Surrogate-model predictions

We ran surrogate HSE06 on the Mo_Ga–V_Ga pair in monoclinic gallium(III) oxide and found that its binding energy of the complex (Mo_Ga[2+] + V_Ga[2-] → (Mo_Ga-V_Ga)[0], isolated defects minus complex) is 2.97 eV.
When an interstitial fluorine atom next to an interstitial vanadium atom in monoclinic hafnia is calculated with estimated HSE06, the binding energy of the complex (F_i[-] + vanadium_i[2+] → (F_i-vanadium_i)[+], isolated defects minus complex) is 0.83 eV.
We ran ML-predicted HSE06 on Li on Zr's site next to P on Zr's site in monoclinic ZrO2 (P21/c) and found that its binding energy of the complex (Fermi level at the host's own trapped hole's level, isolated defects minus complex) is 0.6 eV.
We ran ML-estimated HSE06 on C on Si's site next to Fe on C's site in 4H-SiC (P63mc) and found that its binding energy of the complex (C_Si[0] + Fe_C[0] → (C_Si-Fe_C)[0], isolated defects minus complex) is 2.19 eV.
When the Fe_Al–V_O pair in alpha-aluminum oxide (R-3c) is calculated with surrogate HSE06, the binding energy of the complex (Fe_Al[0] + V_O[2+] → (Fe_Al-V_O)[2+], isolated defects minus complex) is 0.42 eV.